ML-DFT (r2SCAN) gives CaMg₅P₄ (space group P3̄m1) (T = 300 K) a lattice thermal conductivity without isotope scattering of 2.94 W/(m·K).
ML-DFT (r2SCAN) predicts that BaMg2Cd2Te5 (space group P-4m2) (temperature: 300) has an isotope-pure κph at T = 300 K, averaged over directions (BTE, r2SCAN) of 1.47 W/(m·K).
ML-DFT (r2SCAN) predicts that Y2Cr4O15 (space group P-1) has an isotope-pure κph at T = 300 K, averaged over directions (BTE, r2SCAN) of 0.99 W/(m·K).
ML-r²SCAN+U predicts that LaCrO4Cl (space group P21/c) (at 300 K) has a lattice thermal conductivity without isotope scattering of 1.18 W/(m·K).
ML-r²SCAN+rVV10 predicts that Tl3PmS3 (space group P21/m) (at 300 K) has a lattice thermal conductivity without isotope scattering of 0.71 W/(m·K).
ML-DFT (r2SCAN) gives LiLa2BiO6 (space group P21/c) (temperature: 300) an isotope-pure κph at T = 300 K, averaged over directions (BTE, r2SCAN) of 2.19 W/(m·K).
ML-r²SCAN+rVV10 gives half-Heusler ThPtSn an isotope-pure κph at T = 300 K, averaged over directions (BTE, r2SCAN) of 4.4 W/(m·K).
ML-r²SCAN+U gives Mg₃Be₂Co₁₅F₄₀ (space group P222₁) (T = 300 K) a lattice thermal conductivity without isotope scattering of 3.4 W/(m·K).
ML-DFT (r2SCAN) gives BaTa₂O₆ (space group C222₁) an isotope-pure κph at T = 300 K, averaged over directions (BTE, r2SCAN) of 2.35 W/(m·K).
ML-r²SCAN+rVV10 predicts that NaTh₂As₂P (space group P3̄m1) (temperature: 300) has an isotope-pure κph at T = 300 K, averaged over directions (BTE, r2SCAN) of 4.2 W/(m·K).
ML-DFT (r2SCAN) predicts that TlBiP₂S₆ (space group P2₁) has an isotope-pure κph at T = 300 K, averaged over directions (BTE, r2SCAN) of 0.47 W/(m·K).
ML-DFT (r2SCAN) gives ReFe₁₅P₆₄ (space group C2) an isotope-pure κph at T = 300 K, averaged over directions (BTE, r2SCAN) of 23.1 W/(m·K).
ML-r²SCAN+U predicts that SrLaVO₃ (space group P1̄) (T = 300 K) has a lattice thermal conductivity without isotope scattering of 5.7 W/(m·K).
ML-r²SCAN+rVV10 gives Cu₂HgSiTe₃S (space group Cm) (T = 300 K) a lattice thermal conductivity without isotope scattering of 1.30 W/(m·K).
ML-r²SCAN+rVV10 predicts that SrSn₄Te₅ (space group I4/mmm) has an isotope-pure κph at T = 300 K, averaged over directions (BTE, r2SCAN) of 1.31 W/(m·K).
ML-r²SCAN+rVV10 gives Ag2CdSnTe4 (space group Pc) an isotope-pure κph at T = 300 K, averaged over directions (BTE, r2SCAN) of 0.78 W/(m·K).
ML-r²SCAN+rVV10 predicts that Be₃Ga₄Fe₂Ge₃N₁₂ (space group C2/m) (temperature: 300) has an isotope-pure κph at T = 300 K, averaged over directions (BTE, r2SCAN) of 52 W/(m·K).
ML-DFT (r2SCAN) predicts that Li₂AgSb (space group F4̄3m) has an isotope-pure κph at T = 300 K, averaged over directions (BTE, r2SCAN) of 1.89 W/(m·K).
ML-DFT (r2SCAN) gives ordered BeGeAs₁.₅P₀.₅ (space group Pca2₁) an isotope-pure κph at T = 300 K, averaged over directions (BTE, r2SCAN) of 46 W/(m·K).
ML-DFT (r2SCAN) gives MnZn₇Te₈ (space group R3m) (temperature: 300) an isotope-pure κph at T = 300 K, averaged over directions (BTE, r2SCAN) of 12.8 W/(m·K).
ML-r²SCAN+rVV10 gives HgBe₂Te₃ (space group Cc) (T = 300 K) a lattice thermal conductivity without isotope scattering of 3.00 W/(m·K).
ML-DFT (r2SCAN) predicts that Be2SnSiAs4 (space group I-4) has an isotope-pure κph at T = 300 K, averaged over directions (BTE, r2SCAN) of 38 W/(m·K).
ML-r²SCAN+rVV10 gives HfAl₄GaCoBiAs₅ (space group P2₁) (T = 300 K) a lattice thermal conductivity without isotope scattering of 8.1 W/(m·K).
ML-DFT (r2SCAN) predicts that Ga5As4P (space group I-4m2) (temperature: 300) has an isotope-pure κph at T = 300 K, averaged over directions (BTE, r2SCAN) of 35 W/(m·K).
ML-DFT (r2SCAN) predicts that Cs₈Na₄AlCo₃P₈ (space group P4̄2m) has an isotope-pure κph at T = 300 K, averaged over directions (BTE, r2SCAN) of 0.74 W/(m·K).
ML-DFT (r2SCAN) predicts that GdLa₃V₄O₁₆ (space group Pca2₁) (T = 300 K) has a lattice thermal conductivity without isotope scattering of 2.99 W/(m·K).
ML-DFT (r2SCAN) predicts that As₂Se₂S (space group C2/m) (T = 300 K) has a lattice thermal conductivity without isotope scattering of 1.26 W/(m·K).
ML-r²SCAN+rVV10 gives Be₆SnSe₈ (space group P4̄2m) (temperature: 300) an isotope-pure κph at T = 300 K, averaged over directions (BTE, r2SCAN) of 18.5 W/(m·K).
ML-DFT (r2SCAN) predicts that ScGaTeO₆ (space group P3̄1c) (T = 300 K) has a lattice thermal conductivity without isotope scattering of 11.0 W/(m·K).
ML-r²SCAN+rVV10 gives Ga₅As₃S₃ (space group Cmc2₁) (T = 300 K) a lattice thermal conductivity without isotope scattering of 13.4 W/(m·K).
ML-DFT (r2SCAN) gives CaY₂Ge₄O₁₂ (space group Cmme) an isotope-pure κph at T = 300 K, averaged over directions (BTE, r2SCAN) of 3.4 W/(m·K).
ML-DFT (r2SCAN) gives NbO(AsO₄) (space group Cc) (T = 300 K) a lattice thermal conductivity without isotope scattering of 5.3 W/(m·K).